Output of a DFT surrogate (not first-principles results)

| formula | space group | theory | elastic tensor component C12 [GPa] |
|---|---|---|---|
| Ra2LaRuO6 | Fm-3m | ML-r²SCAN | 78 |